Within ML-hybrid DFT (HSE06), an Al-for-Sn substitution (Al_{Sn}) in orthorhombic C8H20N2O2Sn in Aea2 (remark: further charges may be stable) is found to have a transition level ε(0/−) measured from the VBM of 2.92 eV.
Within ML-r²SCAN+rVV10, aluminum arsenide (110) grown on cadmium fluoride (110) (remark: this method failed a lab check) is found to have a work of separation (WoS) of 1.81 J/m².
Within ML-r²SCAN+D3, Ge20Al16Te64 glass (remark: a learned potential made the glass) is found to have an energy of formation of -0.10 eV atom⁻¹.
orthorhombic Ho2O4Zn in Cmcm was studied in ML-r²SCAN+U and HSE06, where its εs equals 18.6.
The (010) surface plane of orthorhombic Cd3PbSe8Zn3 in Ama2 was studied in an ML model of the study of adsorption in HSE06 (starting from r²SCAN's structures), where its ΔE_C* (HSE06) equals 4.72 eV.
a-SiO2/a-HfO2 (oxide layer: 50% Ge + 50% Mo) was studied in ML-DFT (r2SCAN) (remark: a learned potential made the glass; this method failed a lab check; the HfO2 is largely crystalline), where its threshold voltage shift equals -0.189 V.
Within ML-r²SCAN+rVV10, B43N23H24P10 glass (1.893 g/cm3) (remark: a learned potential made the glass) is found to have a formation energy E_f of -0.41 eV atom⁻¹.
orthorhombic AlAu6Ge in Pmm2 was studied in ML-DFT (r2SCAN), where its bulk modulus B0 equals 127 GPa.
Within ML-r²SCAN+rVV10, the (103) surface plane of orthorhombic N2NiSc in Pnma is found to have a workfunction of 4.47 eV.
Within ML-hybrid DFT (HSE06), a vanadium-for-Bi substitution in tetragonal Bi3Ca5F in I4/mcm (remark: further charges may be stable) is found to have a transition level ε(0/−) measured from the VBM of 0.16 eV.
Fe3La on amorphous ZrO2 was studied in ML-DFT (r2SCAN) (remark: a learned potential made the glass), where its unrelaxed work of separation equals 2.83 J/m².
Ge29Sb25Mg8Se38 glass was studied in ML-r²SCAN+rVV10 (remark: a learned potential made the glass), where its density equals 5.04 g/cm³.
Within ML-r²SCAN+rVV10 with HSE06 band edges, the tantalum (100)/1L MoSi2N4 junction (remark: this method failed a lab check) is found to have a barrier height ΦBn of -0.03 eV.
triclinic O8PdSe2Zn2 in P-1 was studied in ML-DFT (r2SCAN), where its hole effective mass mp* equals 7.1 m₀.
orthorhombic CDP (CsH2PO4) in Fdd2 was studied in ML-hybrid DFT (HSE06), where its predicted energy band gap equals 7.14 eV.
Within ML-DFT (r2SCAN), RbAc3NiPt8Au3 in P2/m is found to have a plasma energy ħω_p of 3.01 eV.
Within ML-HSE06+SOC, an InxAl1−xN (x = 0.25)/MgxZn1−xO (x = 0.125) heterostructure, pseudomorphic on Al0.5Ga0.5N(0001) (remark: this method failed a lab check) is found to have a CBM of Mg0.125Zn0.875O relative to In0.25Al0.75N of -0.26 eV.
Within ML-DFT (r2SCAN), 66.7Y2O3–33.3SiO2 glass (mol%) (remark: a learned potential made the glass) is found to have an energy of formation of -3.47 eV atom⁻¹.
Within ML-DFT (r2SCAN), V3B2Ru in P4/mmm is found to have a bulk modulus B0 of 276 GPa.
Within ML-r²SCAN+D3, Ga19Ge8Se73 glass (remark: a learned potential made the glass) is found to have a predicted band gap Eg excluding band-tail states of 1.46 eV.
The (041) surface plane of orthorhombic Ag2Ba3In3 in Cmcm was studied in ML-DFT (r2SCAN), where its specific surface energy equals 0.47 J/m².
Within ML-hybrid DFT (HSE06), Cs3Cr4H6WF24 in C2/c is found to have a predicted energy band gap of 2.71 eV.
A P-for-Se substitution (P_{Se}) in hexagonal N2SeZr2 in P63/mmc was studied in ML-hybrid DFT (HSE06) (remark: further charges may be stable), where its transition level ε(0/−) measured from the VBM equals 0.24 eV.
81HfO2–19PbO glass (mol%) was studied in ML-DFT (r2SCAN) (remark: a learned potential made the glass), where its total dielectric constant (electronic + ionic) equals 20.3.
Cu2HgSiGa3S in Cm was studied in ML-r²SCAN+rVV10, where its formation energy per atom equals -0.12 eV atom⁻¹.
Within ML-r²SCAN+rVV10, monoclinic Mo2SbTe3Zn in Pm is found to have a predicted energy band gap of 0.00 eV.
59.2SiO2–23.2Y2O3–17.6Ta2O5 glass (mol%) was studied in ML-DFT (r2SCAN) (remark: a learned potential made the glass), where its energy of formation equals -3.22 eV atom⁻¹.
Within ML-hybrid DFT (HSE06), a Cu-for-H substitution (Cu_{H}) in triclinic C9H14N4NiS4 in P-1 (remark: further charges may be stable) is found to have a transition level ε(0/−) measured from the VBM of 1.93 eV.
The (11-24) surface plane of hexagonal hafnium tin carbide (Hf2SnC) in P63/mmc was studied in ML-RPBE, where its DFT (RPBE) adsorption energy for O* equals -2.09 eV.
Within ML-DFT (r2SCAN), La3Sc3Au2S12 in P-1 (at 300 K) is found to have an isotopically pure lattice thermal conductivity of 2.21 W/(m·K).
trigonal Cl2GeNd2 in P-3m1 was studied in ML-r²SCAN+rVV10, where its directionally averaged lattice thermal conductivity κl at 300 K for a monoisotopic composition (Peierls–Boltzmann equation, r2SCAN) equals 5.0 W/(m·K).
the tungsten monoboride (112)/aluminum (111) interface was studied in ML-r²SCAN+rVV10 (remark: this method failed a lab check), where its interfacial cleavage energy equals 2.88 J/m².